Estimates for ideal, clean interfaces

LaRh2 (111) [Fd-3m] with a Ta (110) [Im-3m] overlayer was studied in ML-r2SCAN+rVV10, where its work of separation equals 3.3 J/m2.
KLuS2 (10-11) [R-3m] with a Pd3Te2 (010) [Cmcm] overlayer was studied in ML-r2SCAN+rVV10 (remark: this method failed a lab check: work of separation), where its work of separation equals 0.84 J/m2.
P63/mmc Mg(0001) on Pnnm PtO2(110) was studied in ML-r2SCAN+rVV10 (remark: this method failed a lab check: work of separation), where its work of separation equals 4.7 J/m2.
Within ML-r2SCAN+rVV10, TiB (101) with an Al (111) overlayer (remark: this method has passed no lab check, and failed one on pairs that react) is found to have a work of separation of 3.02 J/m2.
Mo-terminated Mo3Si (110) with a NiAl (110) overlayer was studied in ML-r2SCAN+rVV10 (remark: this method has passed no lab check, and failed one on pairs that react), where its work of separation equals 4.17 J/m2.
Ti3AlC (100) [Pm-3m] with an Al (100) [Fm-3m] overlayer was studied in ML-r2SCAN+rVV10, where its work of separation equals 2.71 J/m2.
Y3Ge5 (001) [Fdd2] with a LaSe (100) [Fm-3m] overlayer was studied in ML-r2SCAN+rVV10, where its work of separation equals 1.29 J/m2.
ZnTe (110) [F-43m] with a Ti3InN (100) [Pm-3m] overlayer was studied in ML-r2SCAN+rVV10 (remark: this method failed a lab check: work of separation), where its work of separation equals 1.5 J/m2.
I4/m Zr5Te4(100) on Im-3m Fe(100) was studied in ML-r2SCAN+rVV10, where its work of separation equals 1.94 J/m2.
P63/mmc Nb2AlC(0001) on P6322 Ni3N(0001) was studied in ML-r2SCAN+rVV10, where its work of separation equals 5.64 J/m2.
Pm-3m RuAl(100) on Pnma Sb2Se3(100) was studied in ML-r2SCAN+rVV10 (remark: this method failed a lab check: work of separation), where its work of separation equals 3.05 J/m2.
SrPd5 (10-10) [P6/mmm] with a LaPd3 (110) [Pm-3m] overlayer was studied in ML-r2SCAN+rVV10, where its work of separation equals 3.2 J/m2.